interface of In0.3125Ga0.6875As0.75Sb0.25 with InGaAs (In fraction 0.6875) on InP(001) | ML-HSE06 with spin–orbit coupling (remark: this method failed a lab check) | ΔE_c (In0.6875Ga0.3125As relative to In0.3125Ga0.6875As0.75Sb0.25): -0.24 eV
interface of InAs with Al0.5Ga0.5As0.375Sb0.625 on InAs(001) | ML-HSE06 with spin–orbit coupling (remark: this method failed a lab check) | ΔE_c (Al0.5Ga0.5As0.375Sb0.625 relative to InAs): 1.05 eV